# Values estimated by a neural network for materials that may not exist

Calculations on NbO2F in P2_1/c, no. 14 with ML-r²SCAN yield a formation energy from the elements of -3.05 eV/atom.
With ML-r²SCAN+rVV10 with HSE06 band edges, we obtain for pyrochlore La2Sn2O7 (100) with a tetragonal NbPd3 (001) overlayer (remark: this method failed a lab check) a φBn of 0.59 eV.
With ML-PBEsol, we obtain for Au6Ga2In2YSr in Pm, no. 6 a bulk elastic modulus of 87 GPa.
With ML-r²SCAN with hybrid band edges, we obtain for the Ga2AsP–amorphous Be0.9Si0.1O1.1 interface (remark: a learned potential made the glass; this method failed a lab check) a conduction band discontinuity (Be0.9Si0.1O1.1 minus Ga2AsP) of 3.02 eV.